Output of a DFT surrogate for real and hypothetical materials (not first-principles results)

When BaTi(PO4)2 [P-3] is calculated with ML-r2SCAN, the estimated lowest direct bandgap is 3.28 eV. We ran ML-r2SCAN on Sn2ZrO5 [P-1] and found that its estimated lowest direct bandgap is 2.18 eV. When VP$_3$Ru$_4$O$_{16}$ [#63] is calculated with ML-r2SCAN, the estimated lowest direct bandgap is 0.34 eV. We ran ML-r²SCAN+U+rVV10 on TlRbK$_2$C$_2$Br$_8$ [#2] and found that its estimated lowest direct bandgap is 3.51 eV. When Lu$_2$Sr$_2$O$_5$ [#2] is calculated with ML-r2SCAN, the estimated lowest direct bandgap is 3.69 eV. We ran ML-r²SCAN+U on Na3Ca2WO6 [C2/m] and found that its estimated lowest direct bandgap is 1.84 eV. We ran ML-r²SCAN+rVV10 on Ca2GaSbS5 [Pnma] and found that its estimated lowest direct bandgap is 2.32 eV. We ran ML-HSE06 on KPbBiBr6 [P-31c] and found that its estimated lowest direct bandgap is 3.99 eV. We ran ML-r2SCAN on MnGeTe [#29] and found that its estimated lowest direct bandgap is 0.50 eV. When BeAl2CeN4 [P21] is calculated with ML-HSE06, the estimated lowest direct bandgap is 2.63 eV. When CaRu(AsO4)2 [C2/m] is calculated with ML-r2SCAN, the estimated lowest direct bandgap is 0.69 eV. When Cs3TmV2O8 [P-3m1] is calculated with ML-r2SCAN (remark: 4f levels left out), the estimated lowest direct bandgap is 3.94 eV. We ran ML-r2SCAN on WLiCsO$_4$ [#9] and found that its estimated lowest direct bandgap is 5.72 eV. We ran ML-HSE06 on CaZnAsO$_4$F [#15] and found that its estimated lowest direct bandgap is 5.41 eV. When NpBa$_2$Se$_6$ [#4] is calculated with ML-HSE06, the estimated lowest direct bandgap is 1.42 eV. When BaCaMn2O6 [Fm-3m, cubic] is calculated with ML-r²SCAN+U, the estimated lowest direct bandgap is 0.97 eV. When LaAsS$_3$ [#33] is calculated with ML-HSE06, the estimated lowest direct bandgap is 1.88 eV. When TaNiK$_2$S$_2$Se$_2$ [#43] is calculated with ML-HSE06, the estimated lowest direct bandgap is 2.36 eV. When CoRaOS [#63] is calculated with ML-HSE06, the estimated lowest direct bandgap is 3.05 eV. We ran ML-HSE06 on In$_4$Sc$_3$Y$_9$Te$_{24}$ [#8] and found that its estimated lowest direct bandgap is 1.19 eV. When SiS [#36] is calculated with ML-r²SCANh, the estimated lowest direct bandgap is 1.15 eV. We ran ML-HSE06 on ReAcNa$_2$N$_4$ [#143] and found that its estimated lowest direct bandgap is 3.41 eV. We ran ML-r2SCAN on SrTeO4 [P21/c] and found that its estimated lowest direct bandgap is 3.03 eV. We ran ML-r²SCAN+U+rVV10 on AgCrVBr6 [P-31c, #163] and found that its estimated lowest direct bandgap is 0.73 eV.